Machine-learning estimates for materials that may not exist (not simulated directly):

When Ca on Si's site in Li2CaSi [Fm-3m] is calculated with ML-r²SCAN with HSE06 band edges (remark: further charges may be stable), the (+/0) donor level above the valence band is 0.21 eV.
We ran ML-r²SCAN+D3 on melt-quenched amorphous Ge–Sb–Te–Se (12 at.% Ge, 33 at.% Sb, 25 at.% Te and 30 at.% Se) (remark: a learned potential made the glass) and found that its predicted bandgap energy with band tails omitted is 1.18 eV.
When RbHSO$_{4}$ (rubidium hydrogen sulfate) [R3] is calculated with ML-r2SCAN meta-GGA, the enthalpy of formation is -1.65 eV per atom.
We ran ML-r²SCAN+rVV10 on cubic NdSe(100)/monoclinic SrSiO$_{3}$(11-1) (remark: this method failed a lab check) and found that its work of separation is 0.59 J/m².
We ran ML-r2SCAN meta-GGA on La3O4Au4 [Immm] (remark: without LO-TO splitting) and found that its top zone-centre optical mode is 498 cm^-1.
When the 4H-SiC/amorphous Y$_{0.5}$Ga$_{0.5}$O$_{0.91}$N$_{0.39}$ interface is calculated with ML-r²SCAN with hybrid band edges (remark: a learned potential made the glass; this method failed a lab check), the conduction-band edge of Y$_{0.5}$Ga$_{0.5}$O$_{0.91}$N$_{0.39}$ above that of 4H-SiC is -0.47 eV.
We ran ML-r2SCAN meta-GGA on a (1 0 0) slab of IrY$_{2}$Zn$_{4}$ [C2/m] and found that its work function is 3.23 eV.
When Ag$_{2}$Cl$_{8}$Mn$_{3}$ [P1] (absolute temperature 300 K) is calculated with ML-r²SCAN+U+rVV10, the lattice thermal conductivity without isotope scattering is 0.68 W/mK.
We ran ML-r²SCAN+rVV10 on melt-quenched amorphous silicon boron aluminum oxide (B/(Si+B+Al) = 0.21, Al/(Si+B+Al) = 0.15) (remark: a learned potential made the glass) and found that its energy of formation from the elements is -2.90 eV per atom.
When the SrHfO$_{3}$/LaScO$_{3}$ interface on AgNbO$_{3}$(001) is calculated with an ML model of a dielectric-dependent hybrid+SOC (remark: this method failed a lab check), the valence-band edge of SrHfO$_{3}$ above that of LaScO$_{3}$ is -0.55 eV.
When amorphous Ge25S75 is calculated with an ML model of a learned potential, the dens. is 2.27 g cm⁻³.
We ran ML-r2SCAN meta-GGA on iridium dissolved at low concentration in fcc rhodium metal and found that its enthalpy of solution from the pure element is -0.02 eV.
We ran an ML model of a learned potential on melt-quenched amorphous Sb–S (28 at.% Sb and 72 at.% S) and found that its dens. is 3.56 g cm⁻³.
We ran ML-r²SCAN+rVV10 on C$_{36}$H$_{30}$Cl$_{4}$O$_{2}$P$_{2}$Ti [P-1] and found that its hole effective mass is 13.2 m0.
We ran ML-r2SCAN meta-GGA on a neutral calcium vacancy (V$_\text{Ca}$) in CaGe$_{2}$Pd$_{2}$ [P4/nmm] (in the calcium-rich limit) and found that its formation enthalpy is 3.57 eV.
When the (112) surface of SrAsS [Immm] is calculated with ML-r²SCAN+D4, the work function is 3.55 eV.
When chlorine replacing oxygen (Cl$_\text{O}$) in C$_{10}$H$_{22}$O$_{2}$ [P2$_{1}$/c] is calculated with ML-r²SCAN with HSE06 band edges (remark: further charges may be stable), the acceptor ionization energy (0/-) is 5.75 eV.
We ran ML-r2SCAN meta-GGA on NiIr [Pnma] and found that its mean linear CTE at 300 K is 8.7 ppm/K.
When amorphous Ga41Sn26In20Zn13 oxide is calculated with ML-r²SCAN+rVV10 (remark: a learned potential made the glass), the Young modulus is 117 GPa.
We ran ML-r2SCAN meta-GGA on Al$_{2}$FeRh$_{2}$Ta$_{4}$Zr$_{2}$ [Fmmm] and found that its shear modulus is 75 GPa.
When BaF$_{2}$(111) (fluorite type) with an Ag(001) overlayer is calculated with ML-r²SCAN+rVV10 (remark: this method failed a lab check), the work of separation is 0.43 J/m².
We ran ML-r2SCAN meta-GGA on amorphous Sn68Al22P10 oxide (remark: a learned potential made the glass) and found that its DC dielectric constant is 12.3.
We ran ML-r2SCAN meta-GGA on Pb3Ir on amorphous SiO2 (remark: a learned potential made the glass) and found that its unrelaxed work of adhesion is 0.06 J/m².
We ran ML-r2SCAN meta-GGA on Na2HgTe2 [Ibam] and found that its static dielectric constant κ is 15.5.
We ran ML-r²SCAN+rVV10 on a (01-18) slab of Ga$_{5}$Hf$_{6}$Sn$_{2}$ [R-3m] and found that its work function is 4.26 eV.
We ran ML-r2SCAN meta-GGA on a (10-10) slab of CaGeSi [P6$_{3}$/mmc] and found that its work function is 3.52 eV.
We ran ML-HSE06 hybrid DFT on Mg$_{2}$MnS$_{6}$Zr [R3] and found that its predicted band-gap energy is 1.23 eV.
We ran ML-r2SCAN meta-GGA on amorphous Ni68Al21Si11 oxynitride with 50% N (remark: a learned potential made the glass) and found that its DC dielectric constant is 13.1.
We ran ML-r2SCAN meta-GGA on Li$_{2}$MoO$_{6}$Ti [R3] and found that its predicted band-gap energy is 2.99 eV.
When melt-quenched amorphous HfSiON (28.8 at.% Hf, 7.7 at.% Si, 44.4 at.% O and 19 at.% N) is calculated with ML-r²SCAN+rVV10 (remark: a learned potential made the glass), the energy of formation from the elements is -2.93 eV per atom.
When a (0 0 1) slab of Br$_{8}$FTc$_{2}$ [P-1] is calculated with ML-r²SCAN+rVV10, the γ$_{surf}$ is 0.12 J/m².
When PbHf0.75Sn0.25O3/KTaO3 on BaSn0.5Ge0.5O3(001) is calculated with an ML model of a dielectric-dependent hybrid+SOC (remark: this method failed a lab check), the conduction-band edge of KTaO$_{3}$ above that of PbHf$_{0.75}$Sn$_{0.25}$O$_{3}$ is -0.36 eV.